magnesium gallium oxide (MgGa₂O₄) (space group No. 74), neutral missing magnesium atom (VMg), Mg-rich limit by ML-DFT (r2SCAN) => formation energy 9.64 eV
zirconium tantalum carbide (Zr₄TaC₄) (space group No. 87), neutral missing zirconium atom (VZr), Zr-rich limit by ML-DFT (r2SCAN) => formation energy 5.78 eV
Ca₃GeS (space group No. 221), Sᵢ migration, ion charge: -2, path: the easiest by ML-r²SCAN on a learned potential's paths => diffusion barrier 0.59 eV
CdSiLi₂ (110) surface (space group No. 122), from the bulk band edges by ML-DFT (r2SCAN) => ionization energy 3.73 eV
Sr₆Ge₂Te₃Se (space group No. 12) by ML-r²SCAN+rVV10 => bulk modulus B 37.4 GPa
Ni6SnO8 (space group Fm-3m), neutral Sn vacancy, Sn-rich by ML-DFT (r2SCAN) => formation energy 7.31 eV
Sb(0001)/YTaO₄(010) stack by ML-r²SCAN+rVV10 with HSE06 band edges => barrier height ΦBn 1.52 eV
Ni2Cu2Sb (space group R-3m) by ML-DFT (r2SCAN) => ωp 5.91 eV